Task: estimate the ML-r2SCAN result for Ac2TiP2N6 (R-3m).
Answer: predicted minimum direct band gap 1.6 eV

Task: estimate the ML-r2SCAN result for Tb4N2Te3 (C2/m) (at 300 K).
Answer: median phonon scattering time for heat-carrying modes 11 ps

Q: What does ML-r2SCAN give for NiGa2Te4 (C2)?
A: The ρ_calc is 5.8 g/cm^3.

Task: estimate the ML-r2SCAN result for Mn2RhN (R-3m).
Answer: ferromagnetic stabilization energy relative to the lowest competing magnetic order -138 meV per magnetic atom

Task: estimate the ML-r2SCAN result for V7As (I4/mmm).
Answer: energy of the lowest plasmon mode 21 eV

Q: What does ML-r2SCAN with HSE06 band edges give for InAlP2(001) contacted by YAg (remark: this method failed a lab check)?
A: The p-type Schottky barrier height is 1.5 eV.

Q: What does ML-r2SCAN+rVV10 shifted to the HSE06 gap give for Al(SeH)Se (Pc)?
A: The predicted E_onset − E_g is 0.43 eV.

Task: estimate the ML-r2SCAN result for the Ba3Sr9Ta4SnO23(010) surface (Pmmm) (from the bulk band edges).
Answer: EA 0.9 eV

Q: What does ML-r2SCAN+SOC give for KSrPS4 (C2/c)?
A: The valence-band spin-splitting coefficient α is 0.000 eV Å.

Q: What does ML-r2SCAN give for La4IrSn2 (C2/m)?
A: The B is 51 GPa.

Task: estimate the ML-r2SCAN shifted to the HSE06 gap result for Na5Sm4C4O16F (I-4).
Answer: birefringence at 589 nm 0.03

Task: estimate the ML-r2SCAN+rVV10 result for NiAl2S4 (P-3m1).
Answer: largest frequency gap in the phonon band structure 52 1/cm